| compound | space group | method | remark | top optical phonon [cm-1] |
|---|---|---|---|---|
| Cs2MnBr4 | I4/mmm | ML-r2SCAN+U+rVV10 | without LO-TO splitting | 185 |
| BiRuTeO6 | P-31c | ML-r2SCAN meta-GGA | without LO-TO splitting | 660 |
| CoScTeO6 | Cc | ML-r2SCAN+U | without LO-TO splitting | 752 |
| CuMgAlTe3 | Cc | ML-r2SCAN+rVV10 | without LO-TO splitting | 341 |
| Hg₂GeS₄ | I4̄2m | ML-r2SCAN+rVV10 | without LO-TO splitting | 389 |
| strontium zirconium tin oxide SrZrSnO₅ | C2/c | ML-r2SCAN meta-GGA | without LO-TO splitting | 788 |
| calcium cobalt fluoride Ca₂CoF₇ | Pnma | ML-r2SCAN+U | without LO-TO splitting | 585 |
| Ba4SiP4 | P-421c | ML-HSEsol | without LO-TO splitting | 426 |
| Na₂InFeTe₂Se₂ | C2/c | ML-r2SCAN meta-GGA | without LO-TO splitting | 259 |
| Y₄N₂Se₂O | C2/m | ML-r2SCAN meta-GGA | without LO-TO splitting | 668 |
| CuInZrSe3 | Cmcm | ML-r2SCAN meta-GGA | without LO-TO splitting | 230 |
| nickel gallium oxide Ni₇Ga₂O₁₀ | P2₁/m | ML-r2SCAN+U | without LO-TO splitting | 630 |
| mercury zinc sulfide Hg₃ZnS₄ | P3₁21 | ML-r2SCAN+rVV10 | without LO-TO splitting | 346 |
| C₁₂H₁₂F₄O₈Co | P1̄ | ML-r2SCAN+rVV10 | without LO-TO splitting | 3340 |
| ytterbium indium oxide Yb₃In₅O₁₂ | Ia3̄d | ML-r2SCANh | without LO-TO splitting | 692 |
| CsKrF₃ | Cmmm | ML-r2SCAN+U | without LO-TO splitting | 505 |
| Si₂VTe₆ | P1̄ | ML-r2SCAN+rVV10 | without LO-TO splitting | 451 |
| Rb₄SnGe₃Pd₂S₁₂ | Immm | ML-r2SCAN meta-GGA | without LO-TO splitting | 441 |
| rubidium potassium tantalum oxide RbK₃Ta₄O₁₂ | P4/mmm | ML-r2SCAN meta-GGA | without LO-TO splitting | 866 |
| La₃Tm₃NbSbO₁₄ | R3m | ML-r2SCAN meta-GGA | without LO-TO splitting | 784 |
| Rb₄Fe₁₆GeTe₁₉ | C2 | ML-r2SCAN meta-GGA | without LO-TO splitting | 266 |
| zirconium silver sulfide ZrAg₂S₂ | P3̄m1 | ML-r2SCAN meta-GGA | without LO-TO splitting | 308 |
| actinium aluminum phosphide Ac₂AlP₃ | Pnma | ML-r2SCANh | without LO-TO splitting | 418 |
| CuPS₃ | R3̄ | ML-r2SCAN+rVV10 | without LO-TO splitting | 580 |
| Ca₃Co(BO₃)₃ | R3̄ | ML-r2SCAN+U | without LO-TO splitting | 1350 |
| magnesium niobium vanadium oxide Mg₄NbV₃O₁₄ | P1̄ | ML-r2SCAN meta-GGA | without LO-TO splitting | 988 |
| calcium yttrium hafnium silicide Ca₉Y₅Hf₁₅Si₄ | R3̄m | ML-r2SCAN meta-GGA | without LO-TO splitting | 261 |
| Mn₄GeSe₂ | C2/m | ML-r2SCAN+rVV10 | without LO-TO splitting | 279 |
| Gd₂STe₂ | P3̄m1 | ML-r2SCAN+rVV10 | without LO-TO splitting | 240 |
| cesium yttrium copper selenide CsY₂CuSe₄ | Cmcm | ML-r2SCANh | without LO-TO splitting | 230 |
| PbMn2F6 | P-31m | ML-r2SCAN+U | without LO-TO splitting | 407 |
| intermetallic RhPtZn₄ | C2/m | ML-r2SCAN meta-GGA | without LO-TO splitting | 229 |